# A fitted model's guesses (not calculations)

ML-r2SCAN+rVV10 run on ZnGaOx glass (Zn:Ga = 86:14) (remark: a learned potential made the glass) finished: E = 89 GPa
ML-r2SCAN+rVV10 run on Ge–Si–Te glass (14 at.% Ge, 32 at.% Si and 54 at.% Te) (remark: a learned potential made the glass) finished: E = 24 GPa
ML-r2SCAN+rVV10 run on amorphous Al69Hf31 oxide (remark: a learned potential made the glass) finished: E = 157 GPa
ML-r2SCAN+rVV10 run on Ti–Ge–Sb glass (57 at.% Ti, 19 at.% Ge and 24 at.% Sb) (remark: a learned potential made the glass) finished: E = 98 GPa
ML-r²SCAN run on glassy Co–Mo–B (57 at.% Co, 27 at.% Mo and 16 at.% B) (remark: a learned potential made the glass; the modulus is about 15% above a fully relaxed glass's) finished: E = 187 GPa
ML-r2SCAN+rVV10 run on InZnLuOx glass (In:Zn:Lu = 44:39:17) (remark: a learned potential made the glass) finished: E = 103 GPa
ML-r2SCAN+rVV10 run on HfAlPMgOx glass (Hf:Al:P:Mg = 74:19:4:3) (remark: a learned potential made the glass) finished: E = 147 GPa
ML-r2SCAN+rVV10 run on AlLaBNbOx glass (Al:La:B:Nb = 75:14:8:3) (remark: a learned potential made the glass) finished: E = 122 GPa
ML-r2SCAN+rVV10 run on amorphous P68Fe23Bi9 oxynitride with 41% N (remark: a learned potential made the glass) finished: E = 98 GPa
ML-r2SCAN+rVV10 run on amorphous Sn61As39 oxide (remark: a learned potential made the glass) finished: E = 90 GPa
ML-r2SCAN+rVV10 run on Hf-Al-Zr-La-O-N glass (cation ratio Hf:Al:Zr:La = 32:32:18:18, N/(N+O) = 0.09) (remark: a learned potential made the glass) finished: E = 128 GPa
ML-r2SCAN+rVV10 run on amorphous Sn51Si39Mo10 oxide (remark: a learned potential made the glass) finished: E = 80 GPa
ML-r2SCAN+rVV10 run on zirconium titanium oxide glass (Zr0.92Ti0.08O2) (remark: a learned potential made the glass) finished: E = 140 GPa
ML-r²SCAN run on glassy Co–Nb–Si (66 at.% Co, 17 at.% Nb and 17 at.% Si) (remark: a learned potential made the glass; the modulus is about 15% above a fully relaxed glass's) finished: E = 175 GPa
ML-r2SCAN+rVV10 run on Si-B-Sr-O-N glass (cation ratio Si:B:Sr = 53:25:22, N/(N+O) = 0.22) (remark: a learned potential made the glass) finished: E = 70 GPa
ML-r2SCAN+rVV10 run on LaTaSiAlOx glass (La:Ta:Si:Al = 50:41:6:3) (remark: a learned potential made the glass) finished: E = 85 GPa
ML-r2SCAN+rVV10 run on Y-Ge-Na-O-N glass (cation ratio Y:Ge:Na = 48:45:7, N/(N+O) = 0.2) (remark: a learned potential made the glass) finished: E = 98 GPa
ML-r2SCAN+rVV10 run on Ga–Ag–Si glass (22 at.% Ga, 22 at.% Ag and 56 at.% Si) (remark: a learned potential made the glass) finished: E = 85 GPa
ML-r2SCAN+rVV10 run on amorphous Si73Al14B13 oxide (remark: a learned potential made the glass) finished: E = 63 GPa
ML-r2SCAN+rVV10 run on Ge–Si–Te glass (47 at.% Ge, 26 at.% Si and 27 at.% Te) (remark: a learned potential made the glass) finished: E = 56 GPa
ML-r2SCAN+rVV10 run on Se–S glass (23 at.% Se and 77 at.% S) (remark: a learned potential made the glass) finished: E = 11 GPa
ML-r2SCAN+rVV10 run on amorphous W32Hf31Zn24La13 oxide (remark: a learned potential made the glass) finished: E = 75 GPa
ML-r2SCAN+rVV10 run on amorphous In36Zn24Ga20Co20 oxide (remark: a learned potential made the glass) finished: E = 103 GPa
ML-r2SCAN+rVV10 run on NbHfOx glass (Nb:Hf = 96:4) (remark: a learned potential made the glass) finished: E = 66 GPa
ML-r2SCAN+rVV10 run on Si-Ti-La-O-N glass (cation ratio Si:Ti:La = 76:17:7, N/(N+O) = 0.24) (remark: a learned potential made the glass) finished: E = 102 GPa
ML-r2SCAN+rVV10 run on ZnGeWOx glass (Zn:Ge:W = 48:33:19) (remark: a learned potential made the glass) finished: E = 64 GPa
ML-r²SCAN run on glassy Li–Ca–Ta (50 at.% Li, 33 at.% Ca and 17 at.% Ta) (remark: a learned potential made the glass; the modulus is about 15% above a fully relaxed glass's) finished: E = 25 GPa
ML-r2SCAN+rVV10 run on amorphous La70Al16Ni8Hf6 oxide (remark: a learned potential made the glass) finished: E = 87 GPa
ML-r2SCAN+rVV10 run on Ga–Sb–Te–Se glass (15 at.% Ga, 26 at.% Sb, 51 at.% Te and 8 at.% Se) (remark: a learned potential made the glass) finished: E = 23 GPa
ML-r2SCAN+rVV10 run on Ge–Te–Se glass (20 at.% Ge, 54 at.% Te and 26 at.% Se) (remark: a learned potential made the glass) finished: E = 18 GPa
ML-r2SCAN+rVV10 run on AlSiTaYOx glass (Al:Si:Ta:Y = 61:17:15:7) (remark: a learned potential made the glass) finished: E = 120 GPa
ML-r2SCAN+rVV10 run on amorphous Ge69Sn17Zn14 oxide (remark: a learned potential made the glass) finished: E = 66 GPa